Estimated by a model fitted to DFT

According to ML-estimated r2SCAN, the interstitial K atom in the +1 charge state in rutile SnO2 has a long-range migration barrier of 0.37 eV.
At the ML-estimated r2SCAN level, interstitial sulfur diffusion in CaF2 [Fm-3m] (fluorite-type, charge 0) shows an activation energy for migration of 0.62 eV.
At the estimated HSE06 level, vacancy-mediated C_O (V_O partner) in the 0 charge state in Y3Al5O12 (garnet) shows an energy barrier for diffusion (excluding formation) of 1.84 eV.
According to ML-estimated r2SCAN, Zr in interstitial configuration with charge +1 in CdTe [F-43m] (zinc-blende) has a migration barrier of 1.19 eV.
According to ML-predicted r2SCAN, the N interstitial in the -1 charge state in ZrO2 (tetragonal) has a migration barrier of 1.24 eV.
According to surrogate HSE06, Sr_Y bound to a nearest-neighbour Y vacancy in charge state -4 in YOF (rhombohedral) has a migration barrier of 2.96 eV.
At the estimated r2SCAN level, P atom at an interstitial site in charge state +1 in SiC (4H) shows a migration energy of 1.58 eV.
At the estimated r2SCAN level, interstitial lutetium diffusion in HfZrO4 [Pc] (ordered ferroelectric, charge +3) shows an activation energy for migration of 2.25 eV.
According to estimated HSE06, diffusing Mo interstitials, q = 0 in zinc-blende AlAs has a migration barrier of 1.55 eV.
At the ML-r2SCAN level, Ag_N + V_N complex in TaN [P-6m2] (WC-type) shows a kinetic barrier to long-range diffusion of 5.08 eV.
At the estimated r2SCAN level, interstitially diffusing Ga [+3] in C [Fd-3m] (diamond-cubic) shows a rate-limiting migration barrier of 2.43 eV.
According to ML-predicted r2SCAN, interstitially diffusing C carrying total charge 0 in HfSiO4 [I41/amd] (zircon-type) has a migration energy of 1.62 eV.
At the ML-estimated HSE06 level, the Cr interstitial with charge +1 in AlN (wurtzite) shows a long-range migration barrier of 1.81 eV.
According to ML-r2SCAN, As atom at an interstitial site with charge +1 in LaAlO3 [R-3c] (rhombohedral) has a diffusion barrier of 1.36 eV.
According to ML-r2SCAN, ruthenium migration by the interstitial mechanism in GaN [P63mc] (wurtzite, charge +4) has a long-range migration barrier of 2.14 eV.
At the ML-r2SCAN level, Zr on interstitial sites with charge +1 in Si [Fd-3m] (diamond-cubic) shows a kinetic barrier to long-range diffusion of 2.36 eV.
At the ML-predicted r2SCAN level, Ti in interstitial configuration in charge state 0 in β-Si3N4 shows a long-range migration barrier of 0.66 eV.
At the ML-predicted HSE06 level, N(i), q = 0 in MgO [Fm-3m] (rock-salt) shows a kinetic barrier to long-range diffusion of 1.34 eV.
According to ML-predicted r2SCAN, P migration by the interstitial mechanism in Ga2O3 [C2/m] (β-phase, charge -1) has a diffusion barrier of 1.02 eV.
At the ML-predicted HSE06 level, Pd(i)(+2) in bulk hexagonal BN shows a migration barrier of 0.46 eV.
At the ML-predicted r2SCAN level, vacancy-mediated Sc diffusion in ZnTe [F-43m] (zinc-blende, on Zn's site, paired with a vacancy of Zn, charge -1) shows a kinetic barrier to long-range diffusion of 1.41 eV.
According to ML-estimated HSE06, Pd in interstitial configuration in charge state +4 in Sc2O3 [Ia-3] (bixbyite) has an activation energy for migration of 2.19 eV.
At the ML-estimated r2SCAN level, Mo in interstitial configuration, q = +1 in ZnS [F-43m] (zinc-blende) shows a kinetic barrier to long-range diffusion of 1.01 eV.
According to ML-estimated r2SCAN, Ti hopping via vacancies in BAs [F-43m] (zinc-blende, on B's site, paired with a vacancy of B, charge -2) has an energy barrier for diffusion (excluding formation) of 3.7 eV.